Surrogate-model predictions

We ran surrogate r2SCAN+rVV10 on B1 NaI (100) with an orthorhombic CaSO4 (010) overlayer and found that its work of separation is 0.23 J/m².

When delafossite PtCoO2 (11-20) with an orthorhombic Nb2B3 (010) overlayer is calculated with surrogate r2SCAN+rVV10, the work of separation is 4.4 J/m².

When hexagonal Zr3Al3C5 (0001) with a cubic ScAl3 (110) overlayer is calculated with surrogate r2SCAN+rVV10, the work of separation is 2.39 J/m².

We ran surrogate r2SCAN+rVV10 on P63/mmc CuS(0001) on I4/mmm WSi2(110) and found that its work of separation is 1.92 J/m².

We ran surrogate r2SCAN+rVV10 on rutile-type IrO2 (110) with a cubic NbN (100) overlayer and found that its work of separation is 3.55 J/m².

When CsCl-type YAg (110) with a cubic ScAl3 (111) overlayer is calculated with surrogate r2SCAN+rVV10, the work of separation is 2.27 J/m².

We ran surrogate r2SCAN+rVV10 on cubic Nb3Pt (100) with a hexagonal MoP (0001) overlayer and found that its work of separation is 5 J/m².

We ran surrogate r2SCAN+rVV10 on P-3m1 CaMg2Sb2(0001) on R-3m BaSiF6(11-20) and found that its work of separation is 0.49 J/m².

We ran surrogate r2SCAN+rVV10 on cubic RbCl (100) with a cubic Yb (100) overlayer (remark: this method failed a lab check: work of separation) and found that its work of separation is 0.26 J/m².

When tetragonal TlAlF4 (001) with a cubic SrO (100) overlayer is calculated with surrogate r2SCAN+rVV10, the work of separation is 0.44 J/m².

When rhombohedral NaInSe2 (10-14) with a cubic Co3O4 (100) overlayer is calculated with surrogate r2SCAN+rVV10, the work of separation is 1.33 J/m².

We ran surrogate r2SCAN+rVV10 on NaCl-type TbN (100) with a tetragonal W2B (001) overlayer (remark: this method failed a lab check: work of separation) and found that its work of separation is 3.25 J/m².

We ran surrogate r2SCAN+rVV10 on Fm-3m Al(111) on R32 Ni3Se2(11-20) and found that its work of separation is 3.27 J/m².

We ran surrogate r2SCAN+rVV10 on hexagonal Nb4AlC3 (0001) with a hexagonal Sr (10-10) overlayer and found that its work of separation is 1.89 J/m².

We ran surrogate r2SCAN+rVV10 on cubic SrTe (100) with a β-TeO3 (10-11) overlayer and found that its work of separation is 1.64 J/m².

When hexagonal LaGa2 (10-12) with a monoclinic ZrTe3 (001) overlayer is calculated with surrogate r2SCAN+rVV10, the work of separation is 1.29 J/m².

We ran surrogate r2SCAN+rVV10 on cubic LuPd (100) with a cubic Sc3InN (110) overlayer and found that its work of separation is 2.48 J/m².

We ran surrogate r2SCAN+rVV10 on tetragonal TaO2 (110) with a tetragonal NbPd3 (001) overlayer and found that its work of separation is 2.57 J/m².

We ran surrogate r2SCAN+rVV10 on monoclinic MoO2 (010) with a tetragonal FePd (001) overlayer and found that its work of separation is 3.41 J/m².

When cubic LiZn (100) with a CrB-type NiB (010) overlayer is calculated with surrogate r2SCAN+rVV10, the work of separation is 2.9 J/m².

When hexagonal WN (0001) with a CrB-type TaB (001) overlayer is calculated with surrogate r2SCAN+rVV10, the work of separation is 5.96 J/m².

We ran surrogate r2SCAN+rVV10 on P42/n Zr3Si(100) on I41md NbAs(001) and found that its work of separation is 3.91 J/m².

When rhombohedral BiAlO3 (11-20) with a cubic AuZn (110) overlayer is calculated with surrogate r2SCAN+rVV10 (remark: this method failed a lab check: work of separation), the work of separation is 1.39 J/m².

When orthorhombic Ge2ON2 (110) with a tetragonal Pd4Se (001) overlayer is calculated with surrogate r2SCAN+rVV10 (remark: this method failed a lab check: work of separation), the work of separation is 2.22 J/m².

When the interface between Pb (111) and scheelite-type LiYF4 (112) is calculated with surrogate r2SCAN+rVV10 (remark: this method failed a lab check: a work of adhesion's change between two substrates), the work of separation is 0.26 J/m².

We ran surrogate r2SCAN+rVV10 on tetragonal Si3Ge (112) [diamond structure (110)] with a face-centered cubic Pb (100) overlayer (remark: this method failed a lab check: work of separation) and found that its work of separation is 1.37 J/m².

We ran surrogate r2SCAN+rVV10 on wurtzite-stannite Cu2MgSiS4 (110) with a cubic LaB6 (111) overlayer (remark: this method failed a lab check: work of separation) and found that its work of separation is 0.91 J/m².

When antifluorite K2S (111) with an antifluorite Na2O (111) overlayer is calculated with surrogate r2SCAN+rVV10, the work of separation is 0.31 J/m².

We ran surrogate r2SCAN+rVV10 on Fddd TiGe2(001) on Pnnm InS(010) (remark: this method failed a lab check: work of separation) and found that its work of separation is 1.38 J/m².

When trigonal CaCd2As2 (0001) with an orthorhombic Cu2SnTe3 (101) overlayer is calculated with surrogate r2SCAN+rVV10 (remark: this method failed a lab check: work of separation), the work of separation is 0.72 J/m².

We ran surrogate r2SCAN+rVV10 on I4/mcm Zr2Ni(110) on Pm-3m NbRh3(100) and found that its work of separation is 5.14 J/m².

When orthorhombic InSbS3 (001) with an orthorhombic SiS2 (100) overlayer is calculated with surrogate r2SCAN+rVV10, the work of separation is 0.15 J/m².